Output of a DFT surrogate for possibly hypothetical materials (not calculations).

ML-DFT-r2SCAN run on tetragonal La2Al3Ga3O12 (I-4) finished: modulus of elasticity in tension = 167 GPa